| compound | method | Schottky barrier to the conduction band [eV] |
|---|---|---|
| Zn(0001)/MgF$_{2}$(101) stack | ML-r2SCAN+rVV10 with HSE06 band edges | 2.88 |